formula, space group, system, functional, remark, result
Si34.1Ba6O31.1N28.7 glass, -, -, ML-r2SCAN, a learned potential made the glass, static relative permittivity 8.1
triclinic Zn9H9NO5Se, "P-1, no. 2", -, ML-r2SCAN+rVV10, -, estimated E_gap 2.44 eV
Si-Nb-O glass (cation ratio Si:Nb = 61:39), -, -, ML-r2SCAN+rVV10, a learned potential made the glass, ρ 2.97 g/cc
monoclinic MgIClO8, "P2_1/c, no. 14", -, ML-r2SCAN+rVV10, -, effective mass (holes) 7.4 m_0
triclinic FeSc17Ir6O36, "P1, no. 1", -, ML-HSE06, -, estimated E_gap 2.47 eV
triclinic Na2Si4O9, "P-1, no. 2", -, ML-HSE06, -, estimated E_gap 6.45 eV
monoclinic Ta8V2Au, "C2/m, no. 12", -, ML-r2SCAN, -, estimated E_gap 0.00 eV
RhCe7(P2O7)8, P1, -, ML-r2SCAN, -, formation enthalpy -2.66 eV per atom
ScNi2, P63/mmc, (0001) surface, ML-r2SCAN, -, E_vac − EF 3.33 eV
monoclinic Al2Se2IBr, "Cm, no. 8", -, ML-r2SCAN+rVV10, -, effective mass (holes) 1.08 m_0
tetragonal ZnSnAs2, "I-42d, no. 122", cobalt-for-zinc substitution, ML-r2SCAN with HSE06 band edges, further charges may be stable, (0/-1) acceptor level above the valence band 0.74 eV
Li6Pb2O7, P-1, (121) surface, ML-PBEsol, -, γ_surf 0.66 J/m2